Estimated by a model fitted to DFT

[ML-predicted r²SCAN+rVV10] P4/mmm FePd(001) on Pm-3m FeRh(100): work of separation = 5.15 J/m^2
[ML-predicted r²SCAN+rVV10] CuAlSe2(110) deposited on CoF2(100): work of separation = 0.76 J/m^2
[ML-predicted r²SCAN+rVV10] V(110) deposited on CaI2(0001) (remark: this method failed a lab check: work of separation): work of separation = 0.27 J/m^2
[ML-predicted r²SCAN+rVV10] Pt2B(0001) deposited on TbPO4(110) (remark: this method failed a lab check: work of separation): work of separation = 1.06 J/m^2
[ML-predicted r²SCAN+rVV10] FeCo(110) deposited on BaMg2Bi2(10-11) (remark: this method failed a lab check: work of separation): work of separation = 1.55 J/m^2
[ML-predicted r²SCAN+rVV10] HfSiO4(100) deposited on Li2AgSb(110): work of separation = 0.84 J/m^2
[ML-predicted r²SCAN+rVV10] Fe(110) deposited on SrMg2Sb2(10-11) (remark: this method failed a lab check: work of separation): work of separation = 1.53 J/m^2
[ML-predicted r²SCAN+rVV10] PrB6(111) deposited on CaSnF6(01-12) (remark: this method failed a lab check: work of separation): work of separation = 0.88 J/m^2
[ML-predicted r²SCAN+rVV10] Fd-3m Gd2Sn2O7(110) on P-3m1 La2O2S(0001): work of separation = 0.94 J/m^2
[ML-predicted r²SCAN+rVV10] Pm-3m TmIn3(111) on Fm-3m CaF2(111) (remark: this method failed a lab check: work of separation): work of separation = 0.61 J/m^2
[ML-predicted r²SCAN+rVV10] Na(110) deposited on YN(100) (remark: this method failed a lab check: work of separation): work of separation = 0.56 J/m^2
[ML-predicted r²SCAN+rVV10] FePt(101) deposited on Sr2TiO4(001) (remark: this method failed a lab check: work of separation): work of separation = 0.77 J/m^2
[ML-predicted r²SCAN+rVV10] P-3m1 Ag2F(01-11) on P4/mmm CuAu(001): work of separation = 2.31 J/m^2
[ML-predicted r²SCAN+rVV10] TiCoSb(110) deposited on tetragonal GeO2(110): work of separation = 1.43 J/m^2
[ML-predicted r²SCAN+rVV10] ZrB2(10-11) deposited on hexagonal Co(0001): work of separation = 4.1 J/m^2
[ML-predicted r²SCAN+rVV10] Ta2C(01-11) deposited on Au(110): work of separation = 3.03 J/m^2
[ML-predicted r²SCAN+rVV10] LuRh2(110) deposited on cubic La(110): work of separation = 3.5 J/m^2
[ML-predicted r²SCAN+rVV10] MoSi2(101) deposited on NbAs(101): work of separation = 2.71 J/m^2
[ML-predicted r²SCAN+rVV10] LaCuO3(01-12) deposited on KPrS2(10-14) (remark: this method failed a lab check: work of separation): work of separation = 1.69 J/m^2
[ML-predicted r²SCAN+rVV10] P-3m1 Co2AlSi2(0001) on Cmcm Hf3AlN(021): work of separation = 3.81 J/m^2
[ML-predicted r²SCAN+rVV10] Hf2Te(001) deposited on SrHg(110): work of separation = 1.09 J/m^2
[ML-predicted r²SCAN+rVV10] AgMg(110) on Sr-terminated SrVO3(001) (cubic perovskite structure) (remark: this method has passed no lab check, and failed one on pairs that react): work of separation = 0.98 J/m^2
[ML-predicted r²SCAN+rVV10] Hf(10-11) deposited on SrCaGe(001) (remark: this method failed a lab check: work of separation): work of separation = 1.71 J/m^2
[ML-predicted r²SCAN+rVV10] TaAs(101) deposited on CoPt(001): work of separation = 4.44 J/m^2